Estimates, from a fitted model

# ML-estimated characteristic Debye temperature [K]; ML-estimated average volume per atom [Å³/atom]
Bi2F2Ga2OSr2: 194, 22
EuPd2Ti2: 212, 19.4
Al4EuGe2Rh: 339, 19.2
Li0.88Nb3O0.47N3.53: 476, 10.7
Pt0.93Pd0.07: 241, 15.0
Al4La3Pd4: 245, 21
Ge7Sm2Zr2: 349, 19.9
Fd-3m NNi6W6: 408, 12.3
Al2HgNTi3: 440, 14.7
CoSbSe: 371, 18.2
Ir0.58V0.36N0.06Se1.94: 201, 21
SiTi3: 436, 15.9
Sm5Sn7Y2: 243, 28
Ba0.42Ni4Sb6.9Sn5.1: 271, 23
Fe2Sb2Sr: 213, 23
In0.756Ir0.8686Co0.0554Au0.32: 232, 17.5
GaSn: 229, 25
CrMg5O8: 648, 10.5
AsCoH4O6: 429, 9.2
LiIn0.4Al0.6Ge: 390, 18.9
VPd0.06Au0.94Sn: 226, 19.4
P-62m LuNiSi: 327, 16.0
Yb3Sn8: 203, 26
AsS3Zn: 245, 22